Surrogate-model predictions

## hexagonal La2O3, Br(O) diffusing via V(O) in charge state +3
ML-r2SCAN results
activation energy for migration: 1.08 eV

## ZnTe, Sc_Zn + V_Zn complex with charge -1, zinc-blende
surrogate HSE06 results
energy barrier for diffusion (excluding formation): 1.44 eV

## ZnSe in F-43m, interstitial As atoms in the 0 charge state, zinc-blende
surrogate HSE06 results
diffusion barrier: 0.62 eV

## SiC, vacancy-assisted Cu on C sites (with V_C) in the +1 charge state, 3C
surrogate r2SCAN results
migration energy: 4.76 eV

## Si, -2 state of Ga_Si bound to a nearest-neighbour Si vacancy, diamond-cubic
surrogate r2SCAN results
migration energy: 1.15 eV

## SnO in P4/nmm, Mo migration by the interstitial mechanism, tetragonal, charge +3
ML-predicted r2SCAN results
migration barrier: 1.18 eV

## tetragonal ZrO2, Au atom at an interstitial site with charge +3
ML-r2SCAN results
energy barrier for diffusion (excluding formation): 2.27 eV

## Mo in Im-3m, N on the Mo site paired with a Mo vacancy, bcc
ML-estimated r2SCAN results
hopping barrier for long-range diffusion: 1.53 eV

## ZnS in F-43m, vanadium migration by the interstitial mechanism, zinc-blende, charge +3
surrogate HSE06 hybrid DFT results
migration barrier: 1.38 eV

## CdTe in F-43m, S hopping via vacancies, zinc-blende, on Te's site, paired with a vacancy of Te, charge 0
estimated HSE06 results
migration barrier: 1.65 eV

## MgO, +3 state of N_i, rock-salt
ML-HSE06 results
kinetic barrier to long-range diffusion: 1.29 eV

## Ga2O3, Mn atom at an interstitial site, q = 0, β-phase
estimated r2SCAN results
energy barrier for diffusion (excluding formation): 0.07 eV

## Al2O3 in R-3c, W migration by the interstitial mechanism, corundum, charge +4
ML-estimated r2SCAN results
activation energy for migration: 4.03 eV

## wurtzite BeO, interstitially diffusing Au in charge state -1
ML-r2SCAN results
hopping barrier for long-range diffusion: 0.95 eV

## rutile TiO2, As interstitial in charge state +1
surrogate HSE06 results
migration barrier: 0.96 eV

## SnO2 in P42/mnm, interstitial Br diffusion, rutile, charge +3
surrogate HSE06 results
migration barrier: 1.22 eV

## monoclinic HfO2 in P21/c, diffusion of interstitial vanadium, doubly positive
surrogate hybrid DFT (HSE06) results
migration barrier: 2.93 eV